{"formula": "amorphous SiO2/HfO2 with an oxide layer of 50% Ce and 50% Sr", "xc": "ML-r2SCAN meta-GGA", "remark": "a learned potential made the glass; this method failed a lab check; the HfO2 is largely crystalline", "threshold voltage shift ΔVth [V]": -0.732}
{"formula": "a-SiO2/a-HfO2 interface with NdO_x interlayer (Nd dose 3.6×10¹⁴ cm⁻²)", "xc": "ML-r2SCAN meta-GGA", "remark": "a learned potential made the glass; this method failed a lab check; the HfO2 is largely crystalline", "threshold voltage shift ΔVth [V]": -0.574}
{"formula": "amorphous SiO2/HfO2 with an oxide layer of 75% Nb and 25% Y", "xc": "ML-r2SCAN meta-GGA", "remark": "a learned potential made the glass; this method failed a lab check; the HfO2 is largely crystalline", "threshold voltage shift ΔVth [V]": -0.183}
{"formula": "amorphous SiO2/HfO2 with an oxide layer of 75% W and 25% Ta", "xc": "ML-r2SCAN meta-GGA", "remark": "a learned potential made the glass; this method failed a lab check; the HfO2 is largely crystalline", "threshold voltage shift ΔVth [V]": -0.216}
{"formula": "SiO2/HfO2 (amorphous, oxide dipole layer with Li/Sc = 50/50)", "xc": "ML-r2SCAN meta-GGA", "remark": "a learned potential made the glass; this method failed a lab check; the HfO2 is largely crystalline", "threshold voltage shift ΔVth [V]": -0.590}
{"formula": "SiO2/HfO2 (amorphous, oxide dipole layer with Na/Tl = 75/25)", "xc": "ML-r2SCAN meta-GGA", "remark": "a learned potential made the glass; this method failed a lab check; the HfO2 is largely crystalline", "threshold voltage shift ΔVth [V]": -1.525}
{"formula": "amorphous SiO2/HfO2 gate stack with 10.9×10¹⁴ cations/cm² in its 50% Dy–50% Lu oxide dipole layer", "xc": "ML-r2SCAN meta-GGA", "remark": "a learned potential made the glass; this method failed a lab check; the HfO2 is largely crystalline", "threshold voltage shift ΔVth [V]": -0.309}
{"formula": "SiO2/HfO2 (amorphous, oxide dipole layer with Ca/In = 50/50)", "xc": "ML-r2SCAN meta-GGA", "remark": "a learned potential made the glass; this method failed a lab check; the HfO2 is largely crystalline", "threshold voltage shift ΔVth [V]": -0.582}
{"formula": "SiO2/HfO2 (amorphous, oxide dipole layer with B/U = 50/50)", "xc": "ML-r2SCAN meta-GGA", "remark": "a learned potential made the glass; this method failed a lab check; the HfO2 is largely crystalline", "threshold voltage shift ΔVth [V]": -0.282}
{"formula": "SiO2/HfO2 (amorphous, oxide dipole layer with Na/Nd = 50/50)", "xc": "ML-r2SCAN meta-GGA", "remark": "a learned potential made the glass; this method failed a lab check; the HfO2 is largely crystalline", "threshold voltage shift ΔVth [V]": -1.152}
{"formula": "SiO2/HfO2 (amorphous, oxide dipole layer with W/V = 50/50)", "xc": "ML-r2SCAN meta-GGA", "remark": "a learned potential made the glass; this method failed a lab check; the HfO2 is largely crystalline", "threshold voltage shift ΔVth [V]": -0.221}
{"formula": "SiO2/HfO2 (amorphous, oxide dipole layer with Mg/Ta = 75/25)", "xc": "ML-r2SCAN meta-GGA", "remark": "a learned potential made the glass; this method failed a lab check; the HfO2 is largely crystalline", "threshold voltage shift ΔVth [V]": -0.256}
{"formula": "SiO2/HfO2 (amorphous, oxide dipole layer with Al/Tl = 50/50)", "xc": "ML-r2SCAN meta-GGA", "remark": "a learned potential made the glass; this method failed a lab check; the HfO2 is largely crystalline", "threshold voltage shift ΔVth [V]": -0.729}
{"formula": "SiO2/HfO2 (amorphous, oxide dipole layer with Cs/Tm = 75/25)", "xc": "ML-r2SCAN meta-GGA", "remark": "a learned potential made the glass; this method failed a lab check; the HfO2 is largely crystalline", "threshold voltage shift ΔVth [V]": -1.746}
{"formula": "SiO2/HfO2 (amorphous, oxide dipole layer with Pr/Y = 50/50)", "xc": "ML-r2SCAN meta-GGA", "remark": "a learned potential made the glass; this method failed a lab check; the HfO2 is largely crystalline", "threshold voltage shift ΔVth [V]": -0.525}
{"formula": "a-SiO2/a-HfO2 interface with PaO_x interlayer (Pa dose 3.6×10¹⁴ cm⁻²)", "xc": "ML-r2SCAN meta-GGA", "remark": "a learned potential made the glass; this method failed a lab check; the HfO2 is largely crystalline", "threshold voltage shift ΔVth [V]": -0.213}
{"formula": "amorphous SiO2/HfO2 gate stack with ZrO_x dipole layer", "xc": "ML-r2SCAN meta-GGA", "remark": "a learned potential made the glass; this method failed a lab check; the HfO2 is largely crystalline", "threshold voltage shift ΔVth [V]": -0.091}
{"formula": "SiO2/HfO2 (amorphous, oxide dipole layer with B/Sn = 75/25)", "xc": "ML-r2SCAN meta-GGA", "remark": "a learned potential made the glass; this method failed a lab check; the HfO2 is largely crystalline", "threshold voltage shift ΔVth [V]": -0.125}
{"formula": "SiO2/HfO2 (amorphous, oxide dipole layer with Sn/Ti = 75/25)", "xc": "ML-r2SCAN meta-GGA", "remark": "a learned potential made the glass; this method failed a lab check; the HfO2 is largely crystalline", "threshold voltage shift ΔVth [V]": -0.071}
{"formula": "SiO2/HfO2 (amorphous, oxide dipole layer with Pb/Th = 75/25)", "xc": "ML-r2SCAN meta-GGA", "remark": "a learned potential made the glass; this method failed a lab check; the HfO2 is largely crystalline", "threshold voltage shift ΔVth [V]": -0.741}
{"formula": "SiO2/HfO2 (amorphous, oxide dipole layer with V/P = 75/25)", "xc": "ML-r2SCAN meta-GGA", "remark": "a learned potential made the glass; this method failed a lab check; the HfO2 is largely crystalline", "threshold voltage shift ΔVth [V]": -0.303}
{"formula": "SiO2/HfO2 (amorphous, oxide dipole layer with Tb/Ga = 75/25)", "xc": "ML-r2SCAN meta-GGA", "remark": "a learned potential made the glass; this method failed a lab check; the HfO2 is largely crystalline", "threshold voltage shift ΔVth [V]": -0.321}
{"formula": "SiO2/HfO2 (amorphous, oxide dipole layer with Gd/U = 75/25)", "xc": "ML-r2SCAN meta-GGA", "remark": "a learned potential made the glass; this method failed a lab check; the HfO2 is largely crystalline", "threshold voltage shift ΔVth [V]": -0.306}
{"formula": "amorphous SiO2/HfO2 gate stack with PmO_x dipole layer", "xc": "ML-r2SCAN meta-GGA", "remark": "a learned potential made the glass; this method failed a lab check; the HfO2 is largely crystalline", "threshold voltage shift ΔVth [V]": -0.546}
{"formula": "amorphous SiO2/HfO2 with an oxide layer of 75% Sc and 25% Sr", "xc": "ML-r2SCAN meta-GGA", "remark": "a learned potential made the glass; this method failed a lab check; the HfO2 is largely crystalline", "threshold voltage shift ΔVth [V]": -0.453}
{"formula": "amorphous SiO2/HfO2 with an oxide layer of 50% Be and 50% W", "xc": "ML-r2SCAN meta-GGA", "remark": "a learned potential made the glass; this method failed a lab check; the HfO2 is largely crystalline", "threshold voltage shift ΔVth [V]": 0.010}
{"formula": "amorphous SiO2/HfO2 with an oxide layer of 75% B and 25% Be", "xc": "ML-r2SCAN meta-GGA", "remark": "a learned potential made the glass; this method failed a lab check; the HfO2 is largely crystalline", "threshold voltage shift ΔVth [V]": -0.054}
{"formula": "amorphous SiO2/HfO2 with an oxide layer of 50% Ac and 50% Y", "xc": "ML-r2SCAN meta-GGA", "remark": "a learned potential made the glass; this method failed a lab check; the HfO2 is largely crystalline", "threshold voltage shift ΔVth [V]": -0.519}
{"formula": "SiO2/HfO2 (amorphous, oxide dipole layer with P/Tm = 50/50)", "xc": "ML-r2SCAN meta-GGA", "remark": "a learned potential made the glass; this method failed a lab check; the HfO2 is largely crystalline", "threshold voltage shift ΔVth [V]": -0.274}
{"formula": "SiO2/HfO2 (amorphous, oxide dipole layer with Ag/Dy = 50/50)", "xc": "ML-r2SCAN meta-GGA", "remark": "a learned potential made the glass; this method failed a lab check; the HfO2 is largely crystalline", "threshold voltage shift ΔVth [V]": -0.835}
{"formula": "SiO2/HfO2 (amorphous, oxide dipole layer with Th/Ga = 75/25)", "xc": "ML-r2SCAN meta-GGA", "remark": "a learned potential made the glass; this method failed a lab check; the HfO2 is largely crystalline", "threshold voltage shift ΔVth [V]": -0.291}
{"formula": "SiO2/HfO2 (amorphous, oxide dipole layer with Be/Ho = 50/50)", "xc": "ML-r2SCAN meta-GGA", "remark": "a learned potential made the glass; this method failed a lab check; the HfO2 is largely crystalline", "threshold voltage shift ΔVth [V]": -0.183}